Surrogate-model predictions

ML-predicted HSE06 gives Sn in place of one Hf atom next to a K interstitial in baddeleyite-type HfO2 (remark: shallow levels aren't counted) a ε(+1/-1) referenced to the valence band edge of 4.25 eV. surrogate HSE06 gives the As_N-Fe_Al pair in wurtzite AlN [P63mc] (remark: shallow levels aren't counted) a ε(+4/+3) − E_V of 0.09 eV.